Surrogate-model predictions

[surrogate HSE06] sinoite (Si2N2O), Na-for-Si substitution neighboring a Ta-for-Si substitution (Na_{Si}–Ta_{Si}): pair binding energy ((Na_{Si}-Ta_{Si})⁺¹ from Na_{Si}⁰ + Ta_{Si}⁺¹, positive = bound) = 1.05 eV
[ML-predicted HSE06] monoclinic HfO2, Al-for-Hf substitution neighboring a Cd-for-Hf substitution (Al_{Hf}–Cd_{Hf}): pair binding energy (Fermi level at the conduction band minimum, positive = bound) = -0.1 eV
[ML-predicted HSE06] hexagonal La2O3, K-for-La substitution neighboring a Mo-for-La substitution (K_{La}–Mo_{La}) (remark: shallow levels aren't counted): (-2/-3) charge transition level below the CBM = 0.71 eV
[estimated HSE06] 4H-SiC (space group P63mc), Ge on Si's site next to interstitial Fe: pair binding energy ((Ge_{Si}-Fe_{i})⁺² from Ge_{Si}⁰ + Fe_{i}⁺², positive = bound) = -0.07 eV
[ML-estimated HSE06] c-BN, Hf-for-B substitution neighboring an interstitial Ni atom (Hf_{B}–Ni_{i}) (remark: shallow levels aren't counted): (+3/+2) charge transition level above the VBM = 0.14 eV
[surrogate HSE06] rutile GeO2, Ti-for-Ge substitution neighboring the Ge vacancy (Ti_{Ge}–V_{Ge}): pair binding energy ((Ti_{Ge}-V_{Ge})⁻³ from Ti_{Ge}⁰ + V_{Ge}⁻³, positive = bound) = 0.56 eV
[ML-estimated HSE06] wurtzite GaN, Na-for-Ga substitution neighboring an interstitial F atom (Na_{Ga}–F_{i}): pair binding energy (Fermi level at the conduction band minimum, positive = bound) = -0.28 eV
[ML-r²SCAN] CdTe (space group F-43m), diffusion of Cd-site Ca via Cd vacancies, zinc-blende, 2- charge state: migration barrier = 1.32 eV
[ML-HSE06] zinc-blende ZnSe, Mg-for-Zn substitution neighboring the Zn vacancy (Mg_{Zn}–V_{Zn}): pair binding energy ((Mg_{Zn}-V_{Zn})⁻² from Mg_{Zn}⁰ + V_{Zn}⁻², positive = bound) = 0.1 eV
[ML-predicted HSE06] bixbyite In2O3, interstitial Cr atom neighboring interstitial O (Cr_{i}–O_{i}): pair binding energy ((Cr_{i}-O_{i})⁺¹ from Cr_{i}⁺¹ + O_{i}⁰, positive = bound) = 1.81 eV
[ML-HSE06] ordered Hf0.5Zr0.5O2 (space group Pc), Cu-for-Hf substitution neighboring an Y-for-Hf substitution (Cu_{Hf}–Y_{Hf}), atomically ordered alloy: pair binding energy ((Cu_{Hf}-Y_{Hf})⁺² from Cu_{Hf}⁺¹ + Y_{Hf}⁺¹, positive = bound) = 0.9 eV
[ML-predicted HSE06] alpha-Al2O3 (space group R-3c), interstitial Al next to interstitial F: pair binding energy (neutral pair from neutral constituents, positive = bound) = 7.15 eV
[ML-predicted HSE06] diamond cubic Si (space group Fd-3m), Fe on Si's site next to interstitial Cu: pair binding energy (Fermi level at the valence band maximum, positive = bound) = 0.08 eV
[surrogate HSE06] GaAs (space group F-43m), diffusion of Ga-site Ta via Ga vacancies, zinc-blende, 4- charge state: migration barrier = 2.19 eV
[surrogate HSE06] alpha-quartz SiO2, interstitial Cu atom neighboring an interstitial vanadium atom: pair binding energy (neutral pair from neutral constituents, positive = bound) = 2.79 eV
[estimated HSE06] wurtzite AlN (space group P63mc), Ag on Al's site next to B on Al's site: pair binding energy ((Ag_{Al}-B_{Al})⁻¹ from Ag_{Al}⁻¹ + B_{Al}⁰, positive = bound) = 0.54 eV
[surrogate r²SCAN] GaP (space group F-43m), Co migration by the interstitial mechanism, zinc-blende, charge +2: migration barrier = 0.77 eV
[ML-estimated HSE06] ZnGaInO4 (space group P2/m), Ba-for-Zn substitution neighboring a Si-for-Ga substitution (Ba_{Zn}–Si_{Ga}), atomically ordered alloy: pair binding energy ((Ba_{Zn}-Si_{Ga})⁺¹ from Ba_{Zn}⁰ + Si_{Ga}⁺¹, positive = bound) = 0.26 eV
[ML-estimated HSE06] β-Ga2O3 (space group C2/m), Re-for-Ga substitution neighboring a Zr-for-Ga substitution (Re_{Ga}–Zr_{Ga}) (remark: shallow levels aren't counted): (+3/+2) charge transition level above the VBM = 2.15 eV
[surrogate HSE06] rhombohedral LaAlO3 (space group R-3c), Ti on La's site next to interstitial Mn: pair binding energy ((Ti_{La}-Mn_{i})⁺¹ from Ti_{La}⁰ + Mn_{i}⁺¹, positive = bound) = 1.44 eV
[estimated HSE06] MgO (space group Fm-3m), C-for-Mg substitution neighboring the Mg vacancy (C_{Mg}–V_{Mg}) (remark: shallow levels aren't counted): (+1/0) charge transition level above the VBM = 0.41 eV
[surrogate HSE06] ZB InP, interstitial H atom neighboring an interstitial Li atom (H_{i}–Li_{i}): pair binding energy (Fermi level at the conduction band minimum, positive = bound) = 0.8 eV
[estimated HSE06] 2H-WSe2 (space group P63/mmc), F-for-Se substitution neighboring an O-for-Se substitution (F_{Se}–O_{Se}): pair binding energy (Fermi level in the middle of the gap, positive = bound) = 0.36 eV
[surrogate HSE06] β-Si3N4, Nb-for-Si substitution neighboring a Re-for-Si substitution (Nb_{Si}–Re_{Si}): pair binding energy ((Nb_{Si}-Re_{Si})⁺³ from Nb_{Si}⁺¹ + Re_{Si}⁺², positive = bound) = -0.95 eV